Estimates for ideal, clean interfaces

crystal; functional; remark; result
YbIn(100) [Pm-3m]/Cs2PbCl6(100) [Fm-3m] interface; estimated r2SCAN+rVV10; this method failed a lab check: work of separation; work of interfacial separation 2.22 J m⁻²
Pna21 BiInO3(010) on Fd-3m ZnGa2O4(110); estimated r2SCAN+rVV10; -; work of interfacial separation 2.23 J m⁻²
Sn(110) [I41/amd]/CdGeAs2(110) [I-42d] interface; estimated r2SCAN+rVV10; this method failed a lab check: work of separation; work of interfacial separation 0.84 J m⁻²
TaB(111) [Cmcm]/Rh(111) [Fm-3m] interface; estimated r2SCAN+rVV10; -; work of interfacial separation 5.6 J m⁻²
Zr(0001) [P63/mmc]/SrIn2P2(0001) [P63/mmc] interface; estimated r2SCAN+rVV10; this method failed a lab check: work of separation; work of interfacial separation 2.58 J m⁻²
I41/amd Sn(100) on I-42m Cu2HgSiTe4(103); estimated r2SCAN+rVV10; this method failed a lab check: work of separation; work of interfacial separation 0.65 J m⁻²
WB(001) [I41/amd]/Pd2Ge(10-10) [P-62m] interface; estimated r2SCAN+rVV10; -; work of interfacial separation 3.21 J m⁻²
BaSiF6(11-20) [R-3m]/YVO4(100) [I41/amd] interface; estimated r2SCAN+rVV10; -; work of interfacial separation 0.39 J m⁻²
P21/c LaTaO4(100) on I4/mcm TlInSe2(110); estimated r2SCAN+rVV10; -; work of interfacial separation 0.83 J m⁻²
K(110)/rock salt-structured SrO(110) interface; estimated r2SCAN+rVV10; this method failed a lab check: a work of adhesion's change between two substrates; work of separation (WoS) 0.76 J m⁻²
Mo2C(010) [Pbcn]/Zr2Ni(110) [I4/mcm] interface; estimated r2SCAN+rVV10; -; work of interfacial separation 4.7 J m⁻²
TiW(110) [Fd-3m] [bcc (110)]/LaOF(101) [P4/nmm] interface; estimated r2SCAN+rVV10; this method failed a lab check: work of separation; work of interfacial separation 1.41 J m⁻²
MoC(10-10) [P-6m2]/MoO2(100) [P42/mnm] interface; estimated r2SCAN+rVV10; -; work of interfacial separation 1.61 J m⁻²
ScNi2(100) [Fd-3m]/Ni3Si(100) [Pm-3m] interface; estimated r2SCAN+rVV10; -; work of interfacial separation 4.68 J m⁻²
LaZn5(10-10) [P6/mmm]/Zr(10-11) [P63/mmc] interface; estimated r2SCAN+rVV10; -; work of interfacial separation 2.99 J m⁻²
AuSn4(010) [Ccce]/Ba2PCl(10-14) [R-3m] interface; estimated r2SCAN+rVV10; this method failed a lab check: work of separation; work of interfacial separation 0.93 J m⁻²